Task: estimate the ML-r2SCAN meta-GGA result for Au7AgIn2Mg [R-3m].
Answer: ΔE_f -0.19 eV/atom

Task: estimate the ML-r2SCAN+rVV10 result for amorphous tantalum titanium scandium oxide (Ta0.65Ti0.28Sc0.07O2.29) (remark: a learned potential made the glass).
Answer: energy of formation -3.14 eV/atom

Q: What does ML-revTPSS give for WMo3Cr3V2 [R3]?
A: The ΔE_f is -0.01 eV/atom.

Q: What does ML-r2SCAN+U give for SnBiO3 [Cmmm]?
A: The plasma energy is 3.33 eV.

Task: estimate the ML-r2SCAN meta-GGA result for Hf3H(0001) [P-3m1].
Answer: work function 4.22 eV

Task: estimate the ML-r2SCAN meta-GGA result for Rh6IIn3Ga2 [Cmmm].
Answer: ΔE_f -0.47 eV/atom

Task: estimate the ML-HSE06 with spin-orbit coupling result for BiTlS2 [Pmmn].
Answer: estimated VBM–CBM gap 0.58 eV

Task: estimate the ML-r2SCAN+D4 result for a neutral sulfur monovacancy (V(S)) in HfLi4S4 [Pnma] (sulfur-rich environment).
Answer: ΔE_f 4.68 eV

Q: What does ML-HSE06+SOC give for the GaN–In0.25Al0.375Ga0.375N heterointerface grown on In0.125Ga0.875N(0001) (remark: this method failed a lab check)?
A: The E_c(In0.25Al0.375Ga0.375N) - E_c(GaN) is -0.19 eV.

Task: estimate the ML-r2SCAN+U+rVV10 result for CuMgO4H4(100) [P21/c].
Answer: E_vac − E_VBM 4.86 eV

Q: What does ML-HSE06+SOC give for the GaAs1−xPx (x = 0.375)–In0.625Al0.125Ga0.25As0.25P0.75 heterointerface grown on Al0.5625Ga0.4375P(001) (remark: this method failed a lab check)?
A: The E_v(GaAs0.625P0.375) - E_v(In0.625Al0.125Ga0.25As0.25P0.75) is 0.08 eV.

Q: What does ML-r2SCAN+rVV10 give for amorphous Se-Ga (5 at.% Ga, balance Se) (remark: a learned potential made the glass)?
A: The Young's modulus E is 12.7 GPa.

Q: What does ML-r2SCAN+rVV10 give for monoclinic Ga2O3(100) covered by Ti9Se2(010) (remark: this method failed a lab check)?
A: The separation work is 1.56 J/m^2.

Q: What does ML-r2SCAN meta-GGA give for WSn4SrBaN6 [P-1]?
A: The estimated VBM–CBM gap is 1.39 eV.

Q: What does ML-r2SCAN meta-GGA give for VHfN3 [R3c]?
A: The shear modulus of elasticity is 75 GPa.

Task: estimate the ML-r2SCAN and r2SCAN+rVV10 result for HgMg2GeS5 [P21].
Answer: ε_∞ 5.05